| compound | symmetry | case | theory | remark | result |
|---|---|---|---|---|---|
| HfMgLi2O4 | I-4m2 | - | ML-r²SCAN | - | m_h* 1.59 mₑ |
| Ca3PbS4 | C2/m | - | ML-r²SCAN and r²SCAN+rVV10 | - | static relative permittivity 23.4 |
| ReMo5YSe8 | P1 | Se monovacancy (VSe) | ML-DD-RSH-CAM | further charges may be stable | acceptor ionization energy (−1/0) 0.98 eV |
| rhombohedral InF3(10-14) covered by tetragonal Cu2HgSiTe4(110) | - | - | ML-r²SCAN+rVV10 | this method failed a lab check | work of separation 0.86 J/m2 |